- MgTi₄O₉ in #59: ML-r2SCAN meta-GGA direction-averaged coefficient of linear thermal expansion (CLTE) at 300 K 5.9 ×10⁻⁶ K⁻¹
- Hf5BP4 in I4/m: ML-r2SCAN meta-GGA direction-averaged coefficient of linear thermal expansion (CLTE) at 300 K 7.3 ×10⁻⁶ K⁻¹
- Sc₅TiGa₆ in #12: ML-r2SCAN, quasi-harmonic to first order direction-averaged linear expansion coefficient αL(300 K) computed with the r2SCAN functional 13.2 ×10⁻⁶ K⁻¹
- KSr₂Ga₂HgAu₄ in #187: ML-r2SCAN, quasi-harmonic to first order direction-averaged linear expansion coefficient αL(300 K) computed with the r2SCAN functional 20.7 ×10⁻⁶ K⁻¹
- Ge₄TeSe₃ in #160: ML-r2SCAN+rVV10 direction-averaged coefficient of linear thermal expansion (CLTE) at 300 K 12.5 ×10⁻⁶ K⁻¹
- Cu₂MgSi₄O₁₂ in #2: ML-r2SCAN meta-GGA direction-averaged coefficient of linear thermal expansion (CLTE) at 300 K 6.2 ×10⁻⁶ K⁻¹
- Co2NbSi in Fm-3m: ML-r2SCAN meta-GGA direction-averaged coefficient of linear thermal expansion (CLTE) at 300 K 8.1 ×10⁻⁶ K⁻¹
- Y₃Mn₂Si₄ in #166: ML-r2SCAN, quasi-harmonic to first order direction-averaged linear expansion coefficient αL(300 K) computed with the r2SCAN functional 10.5 ×10⁻⁶ K⁻¹
- Cd3Be2O5 in Cmc21: ML-r2SCAN, quasi-harmonic to first order direction-averaged linear expansion coefficient αL(300 K) computed with the r2SCAN functional 5.8 ×10⁻⁶ K⁻¹
- RbTlLiAgF6 in F-43m: ML-r2SCAN, quasi-harmonic to first order direction-averaged linear expansion coefficient αL(300 K) computed with the r2SCAN functional 31.5 ×10⁻⁶ K⁻¹
- GaZn2AlS4 in C2: ML-r2SCAN, quasi-harmonic to first order direction-averaged linear expansion coefficient αL(300 K) computed with the r2SCAN functional 8.7 ×10⁻⁶ K⁻¹
- Ta₂RhFe₃ in #194: ML-r2SCAN, quasi-harmonic to first order direction-averaged linear expansion coefficient αL(300 K) computed with the r2SCAN functional 7.5 ×10⁻⁶ K⁻¹
- PdScSi in Aea2: ML-r2SCAN, quasi-harmonic to first order direction-averaged linear expansion coefficient αL(300 K) computed with the r2SCAN functional 10.7 ×10⁻⁶ K⁻¹
- ScOs₂Si₂ in #139: ML-r2SCAN, quasi-harmonic to first order direction-averaged linear expansion coefficient αL(300 K) computed with the r2SCAN functional 6.6 ×10⁻⁶ K⁻¹
- Sc₅GaN₅ in #123: ML-r2SCAN, quasi-harmonic to first order direction-averaged linear expansion coefficient αL(300 K) computed with the r2SCAN functional 8.9 ×10⁻⁶ K⁻¹
- CaTe in Fm-3m: ML-r2SCAN meta-GGA direction-averaged coefficient of linear thermal expansion (CLTE) at 300 K 14.2 ×10⁻⁶ K⁻¹
- CaTi₃Au₄ in #221: ML-r2SCAN, quasi-harmonic to first order direction-averaged linear expansion coefficient αL(300 K) computed with the r2SCAN functional 14.0 ×10⁻⁶ K⁻¹
- Ni₆In₂C in #123: ML-r2SCAN meta-GGA direction-averaged coefficient of linear thermal expansion (CLTE) at 300 K 12.5 ×10⁻⁶ K⁻¹
- Y2Be2SiO7 in P21: ML-r2SCAN, quasi-harmonic to first order direction-averaged linear expansion coefficient αL(300 K) computed with the r2SCAN functional 7.0 ×10⁻⁶ K⁻¹
- Li₃Cu₆SiGe₂ in #139: ML-r2SCAN meta-GGA direction-averaged coefficient of linear thermal expansion (CLTE) at 300 K 21.8 ×10⁻⁶ K⁻¹
- Cu3Si in P63/mmc: ML-r2SCAN, quasi-harmonic to first order direction-averaged linear expansion coefficient αL(300 K) computed with the r2SCAN functional 16.7 ×10⁻⁶ K⁻¹
- Fe₃NiP₄ in #6: ML-r2SCAN, quasi-harmonic to first order direction-averaged linear expansion coefficient αL(300 K) computed with the r2SCAN functional 9.6 ×10⁻⁶ K⁻¹
- Lu₄Zn₇Ga₃B₃O₂₂ in #2: ML-r2SCAN, quasi-harmonic to first order direction-averaged linear expansion coefficient αL(300 K) computed with the r2SCAN functional 4.9 ×10⁻⁶ K⁻¹
- TaRh₃ in #221: ML-r2SCAN, quasi-harmonic to first order direction-averaged linear expansion coefficient αL(300 K) computed with the r2SCAN functional 7.4 ×10⁻⁶ K⁻¹
- Ru3Rh5 in P-6m2: ML-r2SCAN meta-GGA direction-averaged coefficient of linear thermal expansion (CLTE) at 300 K 7.9 ×10⁻⁶ K⁻¹
- BaCd2O3 in Cmc21: ML-r2SCAN, quasi-harmonic to first order direction-averaged linear expansion coefficient αL(300 K) computed with the r2SCAN functional 5.1 ×10⁻⁶ K⁻¹
- AgLa₂ in #227: ML-r2SCAN, quasi-harmonic to first order direction-averaged linear expansion coefficient αL(300 K) computed with the r2SCAN functional 12.4 ×10⁻⁶ K⁻¹
- Ca₃SnSi₂O₉ in #14: ML-r2SCAN, quasi-harmonic to first order direction-averaged linear expansion coefficient αL(300 K) computed with the r2SCAN functional 7.6 ×10⁻⁶ K⁻¹
- Sc₇Li₄Al₅ in #99: ML-r2SCAN, quasi-harmonic to first order direction-averaged linear expansion coefficient αL(300 K) computed with the r2SCAN functional 14.6 ×10⁻⁶ K⁻¹
- LaSi₃N₅ in #19: ML-r2SCAN, quasi-harmonic to first order direction-averaged linear expansion coefficient αL(300 K) computed with the r2SCAN functional 3.9 ×10⁻⁶ K⁻¹
- CoB₆Mo₃Pt₂ in #71: ML-r2SCAN, quasi-harmonic to first order direction-averaged linear expansion coefficient αL(300 K) computed with the r2SCAN functional 6.7 ×10⁻⁶ K⁻¹
- TiIrSn in Cm: ML-r2SCAN meta-GGA direction-averaged coefficient of linear thermal expansion (CLTE) at 300 K 7.5 ×10⁻⁶ K⁻¹